Output of a DFT surrogate for materials that may not exist (not first-principles results).

[ML-DFT (r2SCAN)] NaYBr4 in P2/c: estimated Eg^dir = 4.54 eV